Machine-learning estimates, not calculations

formula & space group & case & functional & remark & transition level ε(−3/−2) measured from the VBM [eV] \\
\hline
monoclinic HfO2 & P21/c & Mn on Hf's site next to Zr on Hf's site & ML-predicted DFT-HSE06 & shallow levels aren't counted & 5.1 \\